Ca2Bi2PdSe3O4 (space group P-1, triclinic) by ML-r²SCAN shifted to the HSE06 gap -> Abbe number 7